strontium thiocyanate (C2/c), (11-1) surface | ML-DFT (r2SCAN) | surface energy: 0.2 J/m2
FeSnSbO6 (P4_2nm), (110) surface | ML-r²SCAN+U+rVV10 | surface energy: 1.4 J/m2